Rough figures, taken from calculations and perturbed at random

approximate HSE06 gives the Cu–C complex (Cu_i–C_O) in monoclinic HfO2 (P21/c) (remark: a level of C_O–Cu_i may be missing) a binding energy (positive if they attract) (C_O(-1) + Cu_i(+1) → C_O–Cu_i(0)) of 1.82 eV.